Estimated by a model fitted to DFT

Q: What does surrogate r2SCAN+rVV10 give for the tetragonal SnO(001)/tetragonal Cs2HgO2(001) interface?
A: The separation work is 0.2 J/m².

Q: What does surrogate r2SCAN+rVV10 give for the pyrite-type PdSb2(111)/hexagonal Zn(10-10) interface?
A: The separation work is 2 J/m².

Task: estimate the surrogate r2SCAN+rVV10 result for I4/mcm W5Si3(101) on P63/mmc Os(0001).
Answer: separation work 5.5 J/m²

Task: estimate the surrogate r2SCAN+rVV10 result for I4/mcm CoSn2(110) on R-3m Ba3Nb2O8(0001) (remark: this method failed a lab check: work of separation).
Answer: separation work 0.5 J/m²